Properties predicted by machine learning for real and hypothetical materials:

crystal; symmetry; method; birefringence Δn at 589 nm
Cd5(BS3)3F; Pnma; ML-r²SCAN shifted to the HSE06 gap; 0.117